compound & symmetry & system & method & remark & ε(+/0) − Ev [eV] \\
\hline
orthorhombic BiInO3 & Pna2_1, #33 & point defect F_O & ML-r2SCAN with HSE06 band edges & further charges may be stable & 3.35 \\
tetragonal MgHfN2 & I4_1/amd, #141 & point defect O_N & ML-HSE06 hybrid DFT & further charges may be stable & 1.77 \\
tetragonal Ba2HfO4 & I4/mmm, #139 & point defect As_O & ML-r2SCAN with HSE06 band edges & further charges may be stable & 2.17 \\
CuB24N24 & P-31m & interstitial Cu & ML-HSE06 hybrid DFT & further charges may be stable & 2.33 \\
hexagonal KZnSb & P6_3/mmc, #194 & point defect Sb_i & ML-HSE06 hybrid DFT & further charges may be stable & 0.20 \\
rhombohedral CdAlSbS & R3m, #160 & point defect Yb_Cd & ML-HSE06 hybrid DFT & further charges may be stable & 0.29 \\
BaSe3 & P-421m & Br on Se's site & ML-DD-RSH-CAM & further charges may be stable & 0.89 \\
monoclinic Ca2AcNbO6 & Pc, #7 & point defect Ca_Ac & ML-DD-RSH-CAM & further charges may be stable & 1.52 \\
Sm3Au3Bi4 & I-43d & Tm on Sm's site & ML-HSE06 hybrid DFT & further charges may be stable; 4f levels left out & 0.01 \\
orthorhombic Sc2Mo3O12 & - & point defect O_i & ML-r2SCAN with HSE06 band edges & further charges may be stable & 1.29 \\
tetragonal CdGeP2 & I-42d, #122 & point defect S_P & ML-r2SCAN with HSE06 band edges & further charges may be stable & 1.42 \\
tetragonal AgMgAsO4 & I-4, #82 & point defect Mo_Mg & ML-HSE06 hybrid DFT & further charges may be stable & 2.87 \\
spinel AgIn5S8 & - & point defect As_In & ML-r2SCAN with HSE06 band edges & further charges may be stable & 0.80 \\
trigonal ordered ZnSe0.5S0.5 & P3m1, #156 & point defect Eu_Zn & ML-HSE06 hybrid DFT & further charges may be stable & 0.71 \\
rhombohedral Bi2TeS2 & R3m, #160 & point defect C_Bi & ML-r2SCAN+rVV10 with HSE06 band edges & further charges may be stable & 0.49 \\
cubic BeGa2S4 & Fd-3m, #227 & point defect S_i & ML-r2SCAN with HSE06 band edges & further charges may be stable & 0.89 \\
monoclinic Ca5MgTe6 & C2/m, #12 & point defect Ti_Mg & ML-r2SCAN+rVV10 with HSE06 band edges & further charges may be stable & 0.79 \\
Ba2AgSb & Fm-3m & O on Sb's site & ML-HSE06 hybrid DFT & further charges may be stable & 0.26 \\
orthorhombic LiSi2N3 & Cmc2_1, #36 & point defect Fe_Li & ML-HSE06 hybrid DFT & further charges may be stable & 4.05 \\
Ag2CdSnSe2S2 & Fmm2 & In on Cd's site & ML-DD-RSH-CAM & further charges may be stable & 1.19 \\
tetragonal BeCdSi2P4 & I-4, #82 & point defect Cr_Cd & ML-r2SCAN with HSE06 band edges & further charges may be stable & 0.61 \\
Zr2ON2 & P1 & O vacancy & ML-DD-RSH-CAM & further charges may be stable & 2.44 \\
Ga2Se3 & Cc & Se on Ga's site & ML-DD-RSH-CAM & further charges may be stable & 0.52 \\
wadeite (K2ZrSi3O9) & - & point defect Ba_K & ML-r2SCAN with HSE06 band edges & further charges may be stable & 5.57 \\